A fitted model's guesses for known or invented materials

ML-r2SCAN+rVV10 shifted to the HSE06 gap run on Rb2CO3 in No. 15 finished: optical birefringence (λ → ∞) = 0.12
ML-r2SCAN shifted to the HSE06 gap run on CsW2O5(AsO4) in No. 19 finished: optical birefringence (λ → ∞) = 0.06
ML-r2SCAN shifted to the HSE06 gap run on KRhO2 in No. 166 finished: optical birefringence (λ → ∞) = 0.3
ML-r2SCAN shifted to the HSE06 gap run on Zn3B2As4H8O20 in No. 143 finished: optical birefringence (λ → ∞) = 0.021
ML-r2SCAN shifted to the HSE06 gap+SOC run on CsBr3 in No. 62 finished: optical birefringence (λ → ∞) = 0.6
ML-r2SCAN+rVV10 shifted to the HSE06 gap run on Rb2SnUTe4 in P2/m finished: optical birefringence (λ → ∞) = 0.4
ML-r2SCAN+U shifted to the HSE06 gap run on BaMgCo2MoF11 in Pmmn finished: optical birefringence (λ → ∞) = 0.016
ML-r2SCAN shifted to the HSE06 gap run on Y2CuB4O10 in P21/c finished: optical birefringence (λ → ∞) = 0.05
ML-r2SCAN+U shifted to the HSE06 gap run on Sr8Cd2Ru2O13 in No. 12 finished: optical birefringence (λ → ∞) = 0.21
ML-r2SCAN shifted to the HSE06 gap run on LiBa3PaS6 in No. 167 finished: optical birefringence (λ → ∞) = 0.015
ML-r2SCAN shifted to the HSE06 gap run on BaScAgS3 in No. 63 finished: optical birefringence (λ → ∞) = 0.09
ML-r2SCAN+U shifted to the HSE06 gap run on V5O6(BO3) in No. 36 finished: optical birefringence (λ → ∞) = 0.10